Surrogate-model predictions

compound	functional	remark	ideal work of separation [J m-2]
TaN (10-11) [P-6m2] grown on AlInP$_{2}$ (100) [zincblende (110)]	ML-estimated r²SCAN+rVV10	this method failed a lab check: work of separation	2.8
MoN (10-10) grown on SrCN$_{2}$ (01-12)	ML-estimated r²SCAN+rVV10	this method failed a lab check: work of separation	1.6
Pm-3m TmTl(111) on P42/nmc HfO2(100)	ML-estimated r²SCAN+rVV10	this method failed a lab check: work of separation	1.7
Ir$_{2}$P (111) grown on TcP$_{3}$ (100)	ML-estimated r²SCAN+rVV10	this method failed a lab check: work of separation	2.9
BiTi$_{8}$O$_{7}$ (010) grown on MgIn$_{2}$S$_{4}$ (100)	ML-estimated r²SCAN+rVV10	this method failed a lab check: work of separation	1.2
CaI$_{2}$ (0001) grown on OsAl$_{2}$ (001)	ML-estimated r²SCAN+rVV10	-	0.2
Pt (111) grown on trigonal GeO$_{2}$ (10-10)	ML-estimated r²SCAN+rVV10	this method failed a lab check: work of separation	2.6
bcc W (111) grown on ThIr$_{5}$ (10-10)	ML-estimated r²SCAN+rVV10	-	5.3
Fm-3m NbN(100) on I-4 ZnIn2Te4(100)	ML-estimated r²SCAN+rVV10	this method failed a lab check: work of separation	0.8
P63/mmc RhTe(10-10) on Immm RbO(011)	ML-estimated r²SCAN+rVV10	this method failed a lab check: work of separation	0.3
WC (10-11) grown on ZnTe (111)A	ML-estimated r²SCAN+rVV10	this method failed a lab check: work of separation	1.7
Ca (100) grown on CuAl (10-1)	ML-estimated r²SCAN+rVV10	-	2.2
TiAl (101) on a BaF$_{2}$ (111) substrate	ML-estimated r²SCAN+rVV10	this method failed a lab check: a work of adhesion's change between two substrates	0.7
P6/mmm YGa2(11-20) on P6/mmm NbB2(0001)	ML-estimated r²SCAN+rVV10	-	3.8
PdGa (100) grown on P$_{2}$O$_{5}$ (100)	ML-estimated r²SCAN+rVV10	this method failed a lab check: work of separation	0.3
Ba (110) on a B-terminated MgB$_{2}$ (10−14) substrate	ML-estimated r²SCAN+rVV10	this method has passed no lab check, and failed one on pairs that react	1.6